Estimates from a network trained on simulations.

Within ML-DFT (r2SCAN), Tl8SiMo2W in C2/m is found to have an ω_p of 2.9 eV.
Within ML-r2SCAN+U, BaLaCoTaO6 in P1 is found to have an estimated band gap E_g of 3.2 eV.
Within ML-r2SCAN+rVV10, melt-quenched amorphous Hf0.96Zr0.04O0.9N0.73 (remark: a learned potential made the glass) is found to have a ρ of 9.9 g cm⁻³.
Within ML-DFT (r2SCAN), the (01-18) surface of Nd4Ag3Sb8 in R3m is found to have a surface energy γ of 0.7 J/m².
SmLaS2(11-26) in R-3m was studied in ML-DFT (r2SCAN), where its work function Φ equals 2.3 eV.
Within ML-HSE06 + spin-orbit coupling, a Ga0.5Al0.5As/GaP0.75As0.25 heterostructure, (001) orientation, at the in-plane lattice constant of AlAs0.1875P0.8125 (remark: this method failed a lab check) is found to have a CBM of the second layer relative to the first layer of 0.1 eV.
Within ML-r2SCAN and r2SCAN+rVV10, KBaMn3As3 in Fdd2 is found to have an optical dielectric constant of 9.
K2Sm8Tl6Te6CO12 in R3m was studied in ML-DFT-PBEsol (remark: 4f levels left out), where its estimated band gap E_g equals 0.2 eV.